Estimates, from a fitted model

For each compound: ML-estimated C_12 [GPa]; ML-estimated Debye temperature θ_D [kelvin]; ML-estimated bulk modulus K [gigapascals]; ML-estimated atomic volume Ω [Å³]; ML-estimated enthalpy of formation ΔH_f [eV/at.]
Mg0.96Ag0.04 is 25.5 373 38 22.9 0.00
cubic KCl0.81Br0.19 (Fm-3m) is 7.3 214 18 32.1 -2.2
tetragonal HoRu2B2C (I4/mmm) is 177 389 220 12.04 -0.50
cubic KRbBr2 (Fm-3m) is 5.9 149 14 38.7 -2.0
RuSn is 134 301 140 18.12 -0.19
Mn3Au is 80 294 90 15.10 -0.11
MnGaPd2 is 129 247 140 14.65 -0.58
Ba3Fe2Cl12 is 19.3 198 27 26.5 -2.1
ErNi2O2C is 117 387 170 11.22 -1.5
CeCu9Cd4 is 72 260 100 15.41 -0.09
Pt3Si7 is 130 344 170 15.62 -0.43
Ti0.8V0.2 is 92 294 110 16.77 0.00
SiZr3 is 81 312 110 20.3 -0.63
La3AsO7 is 79 388 110 15.06 -3.2
KCaF3 is 22.8 419 50 16.75 -3.7
K0.25Na0.75BrO3 is 15.8 288 26 15.72 -0.71
Mg0.99Mn0.01O2H2 is 42.6 576 41 8.19 -1.9
Ca3H2O10P2Sr is 49.1 483 79 11.87 -2.9
AgSrF3 is 46.7 267 63 16.02 -2.9
Cu0.74Au0.26 is 131 278 150 13.18 -0.07
Nb1.6Fe1.4 is 124 401 210 14.49 -0.09
Zn0.74Fe0.18Ba0.08Al1.25B0.75O4 is 119 653 170 9.90 -2.8
Tc0.3Pt0.7 is 218 343 280 14.73 -0.10
YVS4 is 26.7 292 58 22.0 -1.4